Machine-learning estimates, not calculations

We ran surrogate r2SCAN+rVV10 on the HfTe₅ (010)/V₂GaC (0001) interface and found that its work of separation is 2.23 J/m².